# Values estimated by a neural network for possibly hypothetical materials (not calculations)

[ML-DFT-r2SCAN] Ca2CuSi [No. 11]: plasma frequency = 2.64 eV
[ML-DFT-r2SCAN] CuIn3Y2 [No. 21]: plasma frequency = 3.45 eV
[ML-DFT-r2SCAN] H2LiPd [No. 123]: plasma frequency = 6.67 eV
[ML-DFT-r2SCAN] La5Mn2O12 [No. 12]: plasma frequency = 0.67 eV